# Properties predicted by machine learning for possibly hypothetical materials

Formula & Symmetry & System & Method & Remark & Result \\
\hline
Sr2Ge5N8 & Pmn21 & - & ML-DFT-r2SCAN & - & CBM effective mass 0.30 m0 \\
CoCs$_2$SiO$_4$ & Cmmm, #65 & - & ML-r2SCAN+U & without LO-TO splitting & top zone-centre optical mode 986 cm⁻¹ \\
barium boride (Ba$_5$B$_{18}$) & P4/mmm, #123 & - & ML-r2SCAN+rVV10 & - & predicted energy gap 0.00 eV \\
C$_{19}$H$_{15}$N$_3$OS & P2$_1$, #4 & - & ML-r2SCAN+rVV10 & - & CBM effective mass 7.0 m0 \\
intermetallic SrFeAl$_4$ (001) & Pmma, #51 & - & ML-DFT-r2SCAN & - & workfunction 2.55 eV \\
Nd$_4$Li$_7$Se$_4$S$_6$ & I4/mmm, #139 & - & ML-DFT-r2SCAN & - & modulus of rigidity 33.5 GPa \\
BaNiO3 & Pnma & (100) surface, from the bulk band edges & ML-DFT-HSE06 & - & ionization potential (IP) 6.58 eV \\
Sr2Sb7I & P213 & - & ML-DFT-HSE06 & - & predicted energy gap 1.52 eV \\
GaInCuAgS$_4$ & I-4, #82 & - & ML-DFT-r2SCAN & - & isotope-pure κ$_{ph}$ at T = 300 K, averaged over directions (BTE, r2SCAN) 2.63 W/m-K \\
Sn$_2$Ca$_2$Ba$_2$TeO$_{11}$ & R-3, #148 & - & ML-r2SCANh & - & clamped-ion dielectric permittivity ε(∞) 3.43 \\
a-Hf$_{0.77}$Lu$_{0.23}$O$_{1.885}$ & - & - & ML-r2SCAN+rVV10 & a learned potential made the glass & gravimetric density 9.45 g/cc \\
ZnAgAsS$_4$ (110) & Pna2$_1$, #33 & from the bulk band edges & ML-DFT-r2SCAN & - & ionization potential (IP) 6.39 eV \\
thallium calcium tantalum oxide (TlCa$_2$TaO$_6$) & Fm-3m, #225 & - & ML-DFT-HSE06 & - & predicted energy gap 3.78 eV \\
LaNi4Ag & F-43m & - & ML-DFT-r2SCAN & - & ΔH$_f$ -0.11 eV/atom \\
HgInPSe & R3m & - & ML-HSE06+D3 & - & predicted energy gap 0.66 eV \\
rhenium ruthenium aluminum germanide (ReRuAlGe$_2$) & I4mm, #107 & - & ML-r2SCAN, quasi-harmonic to first order & - & direction-averaged linear expansion coefficient α$_L$(300 K) computed with the r2SCAN functional 7.8 ppm/K \\
InP/Al$_{0.1875}$Ga$_{0.8125}$As heterostructure (substrate: AlAs$_{0.8125}$Sb$_{0.1875}$(001)) & - & - & ML-HSE06 + spin-orbit coupling & this method failed a lab check & VBO (InP relative to Al$_{0.1875}$Ga$_{0.8125}$As) -0.33 eV \\
a-As$_{28}$Se$_{72}$ & - & - & ML-r2SCAN+D3 & a learned potential made the glass & E$_{form}$ 0.01 eV/atom \\
a-Si$_{0.71}$La$_{0.19}$B$_{0.1}$O$_x$N$_y$ (N/(N+O) = 0.4) & - & - & ML-r2SCAN+rVV10 & a learned potential made the glass & gravimetric density 3.51 g/cc \\
Ca2Cu3Si & P63/mmc & (0001) surface & ML-DFT-r2SCAN & - & specific surface energy 0.90 J m-2 \\
barium lanthanum tantalum oxide (Ba$_2$LaTaO$_6$) & P2$_1$/c, #14 & point defect $\mathrm{Cu_{Ba}}$ & ML-r2SCAN with HSE06 band edges & further charges may be stable & (0/−1) thermodynamic transition level above the valence band edge 2.41 eV \\
lithium gold antimonide (Li$_2$AuSb) & F-43m, #216 & - & ML-DFT-r2SCAN & - & plasma energy ħω_p 1.57 eV \\
AuAl$_2$(111)–single-layer BiOI interface & - & - & ML-r2SCAN+rVV10 & - & unrelaxed separation energy per unit area 0.34 J m-2 \\
a-Ga$_{23}$Sb$_{13}$Se$_5$Si$_{20}$Te$_{39}$ & - & - & ML-r2SCAN+D3 & a learned potential made the glass & E$_{form}$ -0.13 eV/atom \\